{"formula": "(101̄) Sc₂SbAsO₆ surface", "sg": "Cm, No. 8", "xc": "ML-r2SCAN meta-GGA", "ionization energy [eV]": 5.95}
{"formula": "FeTaO4", "sg": "P21212", "xc": "ML-r2SCAN+U", "remark": "without LO-TO splitting", "highest phonon wavenumber at q = 0 (without LO–TO splitting) [cm⁻¹]": 851}
{"formula": "Ti5Pt4", "sg": "P63/mcm", "case": "(0001) surface", "xc": "ML-r2SCAN meta-GGA", "workfunction [eV]": 3.99}
{"formula": "Mo(110)–orthorhombic perovskite-type LaGaO₃(010) interface", "xc": "ML-r2SCAN+rVV10 with HSE06 band edges", "φ_Bn [eV]": 2.11}
{"formula": "GaGe", "sg": "Pm3̄m, No. 221", "case": "V_Ga× center, Ga-rich conditions", "xc": "ML-r2SCAN meta-GGA", "E_f [eV]": -0.31}
{"formula": "(201) La₃Sc₃Ta₈Co₂C₁₆ surface", "sg": "Cmmm, No. 65", "xc": "an ML model of the study of adsorption in HSE06 (starting from r2SCAN's structures)", "DFT-HSE06 adsorption energy of atomic hydrogen [eV]": -1.13}
{"formula": "C54 RuAl₂", "case": "Sb_Al center", "xc": "ML-HSE06 hybrid DFT", "remark": "further charges may be stable", "(+/0) charge transition level above the VBM [eV]": 0.48}
{"formula": "a-SiO₂-HfO₂ (molar ratio 89:11)", "xc": "ML-r2SCAN+rVV10", "remark": "a learned potential made the glass", "mass per unit volume [g/cm^3]": 2.83}
{"formula": "Pd(001) on TaB(111) (CrB structure)", "xc": "ML-r2SCAN+rVV10", "remark": "this method failed a lab check", "reversible work per unit area to separate the interface into two free surfaces [J/m²]": 4.75}
{"formula": "a-SiO₂–Ta₂O₅–HfO₂ (57.1 mol% SiO₂, 19 mol% Ta₂O₅, 23.8 mol% HfO₂)", "xc": "ML-r2SCAN+rVV10", "remark": "a learned potential made the glass", "energy of formation ΔE_f [eV atom⁻¹]": -3.10}
{"formula": "SrGaAlS₄", "sg": "P4/nbm, No. 125", "case": "Pd_Ga center, Δμ at the growth limit of lowest defect ΔH_f", "xc": "ML-r2SCAN with HSE06 band edges", "remark": "further charges may be stable", "defect formation energy E^f for a mid-gap Fermi level [eV]": 1.55}
{"formula": "a-SiO₂–PbO (77 mol% SiO₂, 23 mol% PbO)", "xc": "ML-r2SCAN meta-GGA", "remark": "a learned potential made the glass", "static relative permittivity": 6.64}
{"formula": "MgAl2SiP4", "sg": "Pc", "xc": "ML-r2SCANh", "remark": "without LO-TO splitting", "highest phonon wavenumber at q = 0 (without LO–TO splitting) [cm⁻¹]": 486}
{"formula": "(001) LaGaAs₂ surface", "sg": "I4/mmm, No. 139", "xc": "ML-r2SCAN+rVV10", "specific surface energy [J/m²]": 0.87}
{"formula": "amorphous SiO2/HfO2 with an oxide layer of 50% La and 50% Sr", "xc": "ML-r2SCAN meta-GGA", "remark": "a learned potential made the glass; this method failed a lab check; the HfO2 is largely crystalline", "threshold voltage shift [V]": -0.957}
{"formula": "Y₃Ge₅/O-terminated diamond(110) metal-semiconductor junction", "xc": "ML-r2SCAN meta-GGA", "interfacial energy γ [J/m²]": -2.70}
{"formula": "Ba4AlNbO8", "sg": "P21/c", "case": "Al vacancy, in the growth that favours it most", "xc": "ML-r2SCAN with HSE06 band edges", "remark": "further charges may be stable", "defect formation energy E^f for a mid-gap Fermi level [eV]": 1.31}
{"formula": "BaMgHAs₃O₁₀", "sg": "C2/c, No. 15", "xc": "ML-r2SCAN+U", "hole effective mass [m_e]": 7.1}
{"formula": "(111̄) KTlSiO₃ surface", "sg": "C2/m, No. 12", "xc": "ML-r2SCAN meta-GGA", "specific surface energy [J/m²]": 0.25}
{"formula": "TiN(001)–B-type pentoxide-type Nb₂O₅(100) interface", "xc": "ML-r2SCAN+rVV10 with HSE06 band edges", "φ_Bn [eV]": 0.38}
{"formula": "a-In₄Ge₁₃Se₈₃ (at.%)", "xc": "ML-r2SCAN meta-GGA", "remark": "a learned potential made the glass", "static relative permittivity": 9.1}
{"formula": "1L PdSe₂ on a PtTe₂ electrode", "xc": "ML-r2SCAN+rVV10", "unrelaxed separation energy per unit area [J/m²]": 0.31}
{"formula": "BaMgGaSn₂", "sg": "I4̄m2, No. 119", "xc": "ML-r2SCAN meta-GGA", "B_0 [GPa]": 40.9}
{"formula": "SrGaPO", "sg": "P3m1, No. 156", "xc": "ML-r2SCAN meta-GGA", "remark": "without LO-TO splitting", "highest phonon wavenumber at q = 0 (without LO–TO splitting) [cm⁻¹]": 625}
{"formula": "amorphous Ge15Ga5Te80", "xc": "ML-r2SCAN with HSE06's shift", "remark": "a learned potential made the glass; this method failed a lab check", "estimated Tauc bandgap E_g [eV]": 0.61}
{"formula": "olivine-type Mg₂GeSe₄", "case": "Al_Mg center", "xc": "ML-r2SCAN with HSE06 band edges", "remark": "further charges may be stable", "(+/0) charge transition level above the VBM [eV]": 2.07}
{"formula": "(001) silver tetrafluoroborate surface", "sg": "Pnma, No. 62", "case": "from the bulk band edges", "xc": "ML-r2SCAN meta-GGA", "ionization energy [eV]": 7.78}
{"formula": "amorphous W59Cu12Ni29", "xc": "ML-r2SCAN meta-GGA", "remark": "a learned potential made the glass", "mass per unit volume [g/cm^3]": 15.86}
{"formula": "AgVO3", "sg": "R3c", "case": "(11-20) surface, from the bulk band edges", "xc": "ML-r2SCAN meta-GGA", "ionization energy [eV]": 6.78}
{"formula": "interface of Ge with AlAsSb (Sb fraction 0.0625), pseudomorphic on Si₀.₄₃₇₅Ge₀.₅₆₂₅(001)", "xc": "ML-HSE06 with spin–orbit coupling", "remark": "this method failed a lab check", "valence-band offset (Ge minus AlAs₀.₉₃₇₅Sb₀.₀₆₂₅) [eV]": 1.06}
{"formula": "BaHf₄(PO₄)₆", "sg": "R3̄, No. 148", "xc": "ML-r2SCAN meta-GGA", "G-modulus [GPa]": 47.4}
{"formula": "CaSnN2", "sg": "I41/amd", "xc": "ML-HSE06 hybrid DFT", "formation energy [eV atom⁻¹]": -0.37}